# A fitted model's guesses

Calculations on the MoO₃(110) surface in Pbcn, orthorhombic (from the bulk band edges) with ML-hybrid DFT (HSE06) yield an ionization potential of 9.2 eV. Calculations on the (001) surface of Be4SiN4 in Pmm2 (from the bulk band edges) with ML-hybrid DFT (HSE06) yield an ionization potential of 5.9 eV. With ML-hybrid DFT (HSE06), we obtain for the (100) surface of Ca2Ge in Pnma (from the bulk band edges) an ionization potential of 2.4 eV. With ML-DFT (r2SCAN), we obtain for the C₃₆H₂₆Cl₂N₂O₈(011) surface in P-1, triclinic (from the bulk band edges) an ionization potential of 5.6 eV.